# Properties predicted by machine learning for possibly hypothetical materials

an ML model of a dielectric-dependent hybrid + spin-orbit coupling predicts that a KₓNa₁₋ₓNbO₃ (x = 0.5)/LaAlₓSc₁₋ₓO₃ (x = 0.75) heterostructure on BaSnO₃(001) (remark: this method failed a lab check) has a conduction band offset of the second layer with respect to the first layer of 2.74 eV.
an ML model of a dielectric-dependent hybrid + spin-orbit coupling gives a BaSnO₃/KTaₓNb₁₋ₓO₃ (x = 0.5) heterostructure on Ba₀.₅Sr₀.₅Sn₀.₂₅Ge₀.₇₅O₃(001) (remark: this method failed a lab check) a conduction band offset of the second layer with respect to the first layer of -0.04 eV.
an ML model of a dielectric-dependent hybrid + spin-orbit coupling predicts that a NaSbO₃/KTaO₃ heterostructure on K₀.₅Na₀.₅NbO₃(001) (remark: this method failed a lab check) has a conduction band offset of the second layer with respect to the first layer of 1.22 eV.
an ML model of a dielectric-dependent hybrid + spin-orbit coupling gives a LaScO₃/LaLuO₃ heterostructure on LaScO₃(001) (remark: this method failed a lab check) a conduction band offset of the second layer with respect to the first layer of 0.78 eV.
an ML model of a dielectric-dependent hybrid + spin-orbit coupling predicts that a KTaO₃/NaTaO₃ heterostructure on LaScO₃(001) (remark: this method failed a lab check) has a conduction band offset of the second layer with respect to the first layer of 0.27 eV.
an ML model of a dielectric-dependent hybrid + spin-orbit coupling predicts that a K₀.₅Na₀.₅Ta₀.₂₅Nb₀.₇₅O₃/Ba₀.₅Pb₀.₅Zr₀.₇₅Ge₀.₂₅O₃ heterostructure on SrTiO₃(001) (remark: this method failed a lab check) has a conduction band offset of the second layer with respect to the first layer of 1.77 eV.
an ML model of a dielectric-dependent hybrid + spin-orbit coupling predicts that KTa0.5Sb0.5O3/Ba0.5Sr0.5TiO3 on K0.5Na0.5TaO3(001) (remark: this method failed a lab check) has a conduction band offset of the second layer with respect to the first layer of -1.13 eV.
an ML model of a dielectric-dependent hybrid + spin-orbit coupling gives a PbHfO₃/SrTiₓGe₁₋ₓO₃ (x = 0.75) heterostructure on CaHfO₃(001) (remark: this method failed a lab check) a conduction band offset of the second layer with respect to the first layer of -0.36 eV.
an ML model of a dielectric-dependent hybrid + spin-orbit coupling gives a LaAlₓLu₁₋ₓO₃ (x = 0.25)/NaSbO₃ heterostructure on SrHfO₃(001) (remark: this method failed a lab check) a conduction band offset of the second layer with respect to the first layer of -4.04 eV.
an ML model of a dielectric-dependent hybrid + spin-orbit coupling predicts that a β-Ga₂O₃/β-AlₓIn₁₋ₓGaO₃ (x = 0.5) heterostructure on β-AlIn₀.₂₅Ga₀.₇₅O₃(001) (remark: this method failed a lab check) has a conduction band offset of the second layer with respect to the first layer of -0.06 eV.
an ML model of a dielectric-dependent hybrid + spin-orbit coupling predicts that a LaScO₃/SrHfₓTi₁₋ₓO₃ (x = 0.75) heterostructure on PrScO₃(001) (remark: this method failed a lab check) has a conduction band offset of the second layer with respect to the first layer of -1.59 eV.
an ML model of a dielectric-dependent hybrid + spin-orbit coupling predicts that a Ca₀.₅Pb₀.₅Hf₀.₅Ti₀.₅O₃/YLuO₃ heterostructure on SrZr₀.₅Hf₀.₅O₃(001) (remark: this method failed a lab check) has a conduction band offset of the second layer with respect to the first layer of 2.60 eV.
an ML model of a dielectric-dependent hybrid + spin-orbit coupling predicts that a SrₓCa₁₋ₓTiO₃ (x = 0.5)/KTaO₃ heterostructure on PbHfO₃(001) (remark: this method failed a lab check) has a conduction band offset of the second layer with respect to the first layer of -0.04 eV.
an ML model of a dielectric-dependent hybrid + spin-orbit coupling predicts that a SrSnₓTi₁₋ₓO₃ (x = 0.25)/CaSnO₃ heterostructure on SrTiO₃(001) (remark: this method failed a lab check) has a conduction band offset of the second layer with respect to the first layer of 0.61 eV.
an ML model of a dielectric-dependent hybrid + spin-orbit coupling predicts that a β-Al₀.₂₅In₀.₂₅Ga₁.₅O₃/β-(InₓGa₁₋ₓ)₂O₃ (x = 0.125) heterostructure on β-AlGaO₃(−201) (remark: this method failed a lab check) has a conduction band offset of the second layer with respect to the first layer of -0.16 eV.
an ML model of a dielectric-dependent hybrid + spin-orbit coupling gives an AgTaO₃/La₀.₅Bi₀.₅Sc₀.₅In₀.₅O₃ heterostructure on K₀.₅Na₀.₅TaO₃(001) (remark: this method failed a lab check) a conduction band offset of the second layer with respect to the first layer of 0.97 eV.
an ML model of a dielectric-dependent hybrid + spin-orbit coupling predicts that YScO3/SrHfO3 on BaZr0.75Ti0.25O3(001) (remark: this method failed a lab check) has a conduction band offset of the second layer with respect to the first layer of -0.36 eV.
an ML model of a dielectric-dependent hybrid + spin-orbit coupling gives a NaNbO₃/NaₓAg₁₋ₓTaO₃ (x = 0.5) heterostructure on KTaO₃(001) (remark: this method failed a lab check) a conduction band offset of the second layer with respect to the first layer of 0.66 eV.
an ML model of a dielectric-dependent hybrid + spin-orbit coupling predicts that SrTiO3/CaTiO3 on CaTiO3(001) (remark: this method failed a lab check) has a conduction band offset of the second layer with respect to the first layer of 0.20 eV.
an ML model of a dielectric-dependent hybrid + spin-orbit coupling gives a β-(AlₓGa₁₋ₓ)₂O₃ (x = 0.125)/β-Ga₂O₃ heterostructure on β-Al₁.₂₅In₀.₂₅Ga₀.₅O₃(−201) (remark: this method failed a lab check) a conduction band offset of the second layer with respect to the first layer of -0.17 eV.
an ML model of a dielectric-dependent hybrid + spin-orbit coupling predicts that a SrZrₓSn₁₋ₓO₃ (x = 0.75)/LaScO₃ heterostructure on KTa₀.₅Sb₀.₅O₃(001) (remark: this method failed a lab check) has a conduction band offset of the second layer with respect to the first layer of 0.43 eV.
an ML model of a dielectric-dependent hybrid + spin-orbit coupling predicts that PbGeO3/AgNbO3 on CaTiO3(001) (remark: this method failed a lab check) has a conduction band offset of the second layer with respect to the first layer of 1.21 eV.
an ML model of a dielectric-dependent hybrid + spin-orbit coupling gives a BaZrₓTi₁₋ₓO₃ (x = 0.25)/PbZrO₃ heterostructure on PbZr₀.₅Hf₀.₅O₃(001) (remark: this method failed a lab check) a conduction band offset of the second layer with respect to the first layer of 0.84 eV.
an ML model of a dielectric-dependent hybrid + spin-orbit coupling predicts that β-Al0.25In0.25Ga1.5O3/β-Al0.75Ga1.25O3 on β-AlIn0.25Ga0.75O3(010) (remark: this method failed a lab check) has a conduction band offset of the second layer with respect to the first layer of 0.82 eV.